{"formula": "Sr3CoCu2S6O18", "sg": "C2/c, No. 15", "case": "300 K", "xc": "ML-r2SCAN", "isotopically pure κ_ph [W/m-K]": 1.22}
{"formula": "Pb (111)/MgAl2O4 (001) (spinel type)", "xc": "ML-r2SCAN+rVV10", "remark": "this method failed a lab check", "interface separation energy [J/m2]": 0.40}
{"formula": "Li(NH3)BH4", "sg": "Pnma", "xc": "ML-r2SCAN+rVV10", "predicted E_gap [eV]": 6.60}
{"formula": "(010) ordered Sn0.75Ge0.25Se surface", "sg": "Pmc21, No. 26", "xc": "ML-RPBE", "RPBE ΔE_ads(*H) [eV]": 1.03}